Values estimated by a neural network for real and hypothetical materials

1. Bi2Se2Te (C2/m, monoclinic), at 300 K: ML-r2SCAN+rVV10 isotopically pure lattice thermal conductivity 1.10 W/m·K
2. B2BaO7Sb2 (Cmcm, orthorhombic), temperature: 300: ML-DFT (r2SCAN) direction-averaged phonon thermal conductivity of the isotopically pure crystal at 300 K from the Boltzmann transport equation with r2SCAN 1.71 W/m·K
3. Ba2Bi2Te5 (C2/m, monoclinic), at 300 K: ML-r2SCAN+rVV10 isotopically pure lattice thermal conductivity 0.83 W/m·K
4. As2Cd10Sb8Sr (P6_3/m, hexagonal): ML-DFT (r2SCAN) direction-averaged phonon thermal conductivity of the isotopically pure crystal at 300 K from the Boltzmann transport equation with r2SCAN 0.58 W/m·K